Predictions of a model fitted to DFT for real and hypothetical materials:

Task: estimate the ML-r²SCAN+rVV10 result for the (110) surface of Mg3SbP (Ibca) (from the bulk band edges).
Answer: E_vac − E_VBM 4.55 eV

Q: What does ML-r²SCAN+rVV10 give for the Ru(0001)–TiSi-terminated Ti5Si3(10−11) interface (remark: this method failed a lab check)?
A: The ideal work of separation is 4.56 J m-2.

Task: estimate the ML-r²SCAN+rVV10 result for Fddd TiSi2(001) on Pm-3m CuAu3(100) (remark: this method failed a lab check).
Answer: ideal work of separation 3.16 J m-2

Q: What does ML-r2SCAN give for a CuGePd2(331) slab (Fm-3m)?
A: The γ_surf is 1.21 J m-2.

Task: estimate the ML-r2SCAN result for Al4Fe21Ge3Si3Sr (P4mm).
Answer: bulk resistivity at room temperature 46.3 μΩ·cm

Q: What does ML-r2SCAN give for amorphous Si60Mg22Zr18 oxide (remark: a learned potential made the glass)?
A: The static dielectric constant ε0 is 7.45.

Task: estimate the ML-r2SCAN result for a neutral oxygen vacancy defect in Be3Co2MgO7 (P21) (O-rich).
Answer: defect formation enthalpy ΔHf 4.15 eV

Q: What does ML-r²SCAN+rVV10 give for Se4Sn3Sr (Pm-3m)?
A: The bulk modulus is 53 GPa.

Task: estimate the ML-r²SCAN+U result for Mg2WF8 (P-1).
Answer: bulk modulus 59 GPa

Q: What does ML-r²SCAN+rVV10 with HSE06 band edges give for the Sn(100)/1L GeS junction (remark: this method failed a lab check)?
A: The φBn is 1.02 eV.

Task: estimate the ML-r2SCAN result for the Al_Hg + Hg_Al antisite pair in Al2HgS4 (Fd-3m) (charge: 0).
Answer: E_f (close antisite pair) 0.58 eV

Task: estimate the ML-HSE06 result for germanium-site aluminum in BaGeO6Te (P-6c2) (remark: further charges may be stable).
Answer: (0/+) defect level above the top of the valence band 0.47 eV

Task: estimate the ML-HSE06+SOC result for the junction between GaAs and InAlP (In fraction 0.5) on a (001) GaAs0.625Sb0.375 substrate (remark: this method failed a lab check).
Answer: band offset CBM(In0.5Al0.5P) − CBM(GaAs) 0.33 eV

Q: What does ML-r2SCAN give for the (112) surface of Ti3OsIr (P4mm)?
A: The workfunction is 4.13 eV.

Task: estimate the ML-r²SCAN+rVV10 result for LiCuAl2Te4 (I-4).
Answer: hole effective mass 0.85 mₑ

Q: What does ML-r²SCAN+rVV10 give for CsEuVO4 (P21/m)?
A: The hole effective mass is 39 mₑ.